Estimates for ideal, clean interfaces

compound  functional  work of separation [J/m²]
cubic AuZn(111)/hexagonal Pt2B(0001) stack  estimated r2SCAN+rVV10  3.13